Predictions of a model fitted to DFT for real and hypothetical materials (not calculations):

ML-HSE06+SOC run on Al0.5Ga0.5As/Al0.9375Ga0.0625As0.75Sb0.25 heterostructure, pseudomorphic on GaAs(001) (remark: this method failed a lab check) finished: electron barrier from the first layer into the second = -0.3 eV
ML-r²SCAN+rVV10 with HSE06 band edges run on ML bismuth selenide supported on gold(110) (remark: this method failed a lab check) finished: electron barrier = -0.8 eV
ML-r²SCAN+rVV10 with HSE06 band edges run on scheelite-type SrZnF4(112)/monoclinic zirconium triselenide (001) finished: valence offset (film less substrate) = -4.0 eV
ML-r²SCAN run on amorphous Al35.1Si4.8O55.9N4.2 (remark: a learned potential made the glass) finished: static dielectric constant = 8
ML-r²SCAN+rVV10 run on Rb2SrGePb2Se3S4 (001) surface (No. 2) finished: ionization potential = 4.6 eV
ML-r²SCAN with hybrid band edges run on silicon with an amorphous PO1.09N0.27 overlayer (remark: a learned potential made the glass; this method failed a lab check) finished: electron barrier = 3.6 eV
ML-GGA-PBEsol run on CdPd6Sb (010) surface (No. 53) finished: work function = 4.7 eV
ML-r²SCAN with hybrid band edges run on germanium with an amorphous Sc0.6La0.4O1.5 overlayer (remark: a learned potential made the glass; this method failed a lab check) finished: electron barrier = 2.8 eV
ML-r²SCAN+rVV10 with HSE06 band edges run on Ga2InAs3 (No. 9), Mg substitutional on In, in the growth that favours it most (remark: further charges may be stable) finished: formation energy with Fermi level in mid gap = 0.4 eV
ML-r²SCAN+rVV10 run on BeCu2GeSe4 (101) surface (No. 82) finished: surface energy = 0.6 J/m2
ML-r²SCAN+rVV10 with HSE06 band edges run on hexagonal titanium(0001)/tetragonal Ca4As2O(001) (remark: this method failed a lab check) finished: electron barrier = 0.0 eV
ML-RPBE run on Sr2KIO6 (010) surface (No. 14) finished: adsorption energy of H by RPBE = -0.8 eV
ML-r²SCAN with HSE06 band edges run on cesium molybdenyl iodate (No. 33), Cs-on-Mo antisite defect, in the growth that favours it most (remark: further charges may be stable) finished: formation energy with Fermi level in mid gap = 5.0 eV
ML-r²SCAN+rVV10 run on HgP3Pd3SeS3 (2-12) surface (No. 2) finished: surface energy = 0.6 J/m2
ML-r²SCAN run on amorphous Sn12.3Zr11.6Al11.3O64.8 (remark: a learned potential made the glass) finished: static dielectric constant = 15
ML-r²SCAN run on Zr3V2Sn3 (P63/mcm) finished: formation energy = -0.5 eV/atom
ML-r²SCAN run on MgLi2GeBS5 (401) surface (No. 20) finished: surface energy = 0.4 J/m2
ML-r²SCAN with HSE06 band edges run on AlGaN2(000-1) covered by Er2Pt (remark: this method failed a lab check; 4f levels left out) finished: electron barrier = 1.7 eV
ML-r²SCAN+rVV10 run on Rb2PtAs2S6 (P63/mmc) finished: hole mass = 1.7 m_e
ML-r²SCAN+rVV10 run on amorphous indium-selenium (43 at.% In and 57 at.% Se) (remark: a learned potential made the glass) finished: Young's modulus = 37 GPa
ML-r²SCAN+rVV10 run on cubic strontium oxide (100)/rhombohedral RbTbS2(10-14) junction (remark: this method failed a lab check) finished: work of separation = 0.7 J/m²
ML-r²SCAN run on OsAg4PaNdO8 (No. 147) finished: bulk modulus = 111 GPa
ML-r²SCANh run on NbMn6Al17O36 (No. 1) finished: predicted band gap = 1.6 eV
ML-r²SCAN run on Ga7Y2 (No. 12) finished: formation energy = -0.5 eV/atom